Machine-learning estimates, not calculations

[ML-predicted r²SCAN+rVV10] rhombohedral GaF₃(10-14) covered by monoclinic Cu₆Sn₅(100) (remark: this method failed a lab check: work of separation): work of separation (WoS) = 0.65 J/m2
[ML-predicted r²SCAN+rVV10] cubic Ti₃AlC(100) covered by tetragonal MoB(001): work of separation (WoS) = 4.21 J/m2